Rough figures, taken from calculations and perturbed at random

- indium gallium zinc oxide (space group P2/m, #10), Sn<sub>In</sub>–F<sub>i</sub> complex, ordered alloy structure: approximate HSE06 (remark: Sn_In–F_i(+1) is lower with its parts further apart; the host may rearrange around Sn_In–F_i(+1); Sn_In–F_i(0) is lower with its parts further apart; Sn_In–F_i can rearrange into a lower defect) (0/+1) level relative to the valence band maximum 0.3 eV
- monoclinic ZrO2 (space group P21/c), C on O's site next to Ge on Zr's site: approximate HSE06 (-2/+2) level relative to the valence band maximum 3.56 eV